Estimated by a model fitted to DFT

Task: estimate the surrogate HSE06 hybrid DFT result for the Si-Fe pair (Si$_\text{Al}$–Fe$_\text{i}$) in alpha-Al$_{2}$O$_{3}$ (#167).
Answer: pair binding energy (energy cost of separating the pair) for neutral pair from neutral constituents 1.29 eV

Q: What does estimated HSE06 hybrid DFT give for Zr on Hf's site next to interstitial Be in monoclinic HfO2 (P21/c)?
A: The pair binding energy (energy cost of separating the pair) for Fermi level at the conduction band minimum is 0.17 eV.

Task: estimate the surrogate HSE06 hybrid DFT result for Se on C's site next to Si on C's site in 4H-SiC (P63mc) (remark: shallow levels aren't counted).
Answer: (0/+) donor level above the valence band 2.57 eV